Calculated results with some random noise added

Within approximate HSE06, Sc on Zr's site next to Si on Zr's site in monoclinic ZrO2 (remark: the host may rearrange around Sc_Zr–Si_Zr(+1); the host may rearrange around Sc_Zr–Si_Zr(+2)) is found to have a +2/+1 level relative to the VBM of 0.44 eV.

The nearest-neighbour configuration of a single La atom replacing Hf and the P-on-Si substitution in hafnon, HfSiO4 was studied in approximate HSE06, where its 0/-2 ionization level above the VBM equals 5.63 eV.

Within approximate HSE06, the first-neighbour pair formed by a single Mg atom replacing Ga and C at a site normally held by N in wurtzite GaN is found to have a position of the -1/-2 level above the VBM of 2.2 eV.

Within approximate HSE06, a complex of a N_O substitution and substitutional nitrogen on the oxygen sublattice in α-Al2O3 (remark: N_O–N_O(+4) may not be converged; the host may rearrange around N_O–N_O(+3); the host may rearrange around N_O–N_O(+4)) is found to have a transition level above valence band (+4/+3) of 0.34 eV.

Within approximate HSE06, a nearest-neighbor pair of a Si atom occupying a Ge site and As at a Ge site in rutile GeO2 is found to have a E(+1/-1) − E_VBM of 3.63 eV.

The nearest-neighbour configuration of one Ti atom in place of a host Hf atom and the Hf monovacancy in HfO2 (Pca21) was studied in approximate HSE06 (remark: Ti_Hf–v_Hf(-5) may not be converged; Ti_Hf–v_Hf(-6) may not be converged; Ti_Hf–v_Hf can rearrange into a lower defect), where its -5/-6 charge-state transition energy above the VBM equals 5.69 eV.

Within approximate HSE06, a complex of a H_i interstitial and an extra, interstitial O atom in α-quartz SiO2 (remark: H_i–O_i(-3) may not be converged; at or just beyond a band edge in HSE06) is found to have a transition level for -1/-3 relative to the VBM of 8.36 eV.

A Ga atom occupying a Hf site paired with W in place of one Hf atom in HfZrO4 (Pc) (an ordered alloy) was studied in approximate HSE06 (remark: a level of Ga_Hf–W_Hf may be missing), where its +1/0 ionization level above the VBM equals 3.3 eV.

The B_Si-V_C complex in 4H-SiC (P63mc) was studied in approximate HSE06, where its transition level for 0/-1 relative to the VBM equals 2.8 eV.

Within approximate HSE06, a single In atom replacing Si next to substitutional Se on the Si site in diamond cubic Si (Fd-3m) (remark: at or just beyond a band edge in HSE06) is found to have a 0/-1 charge-state transition energy above the VBM of 1.53 eV.

Within approximate HSE06, the nearest-neighbour configuration of Al on the Ti sublattice and one Ga atom in place of a host Ti atom in rutile TiO2 (P42/mnm) (remark: sensitive to the host's soft mode; the host may rearrange around Al_Ti–Ga_Ti(+1)) is found to have a +1/0 charge-state transition energy above the VBM of 0.06 eV.

Zn on Ga's site in InGaZnO4 (P2/m) (an ordered alloy) was studied in approximate HSE06, where its transition level above valence band (0/-1) equals 0.23 eV.

Within approximate HSE06, a C atom at an interstitial site beside As in place of one C atom in diamond (C) is found to have a ε(+1/0) − E_V of 1.2 eV.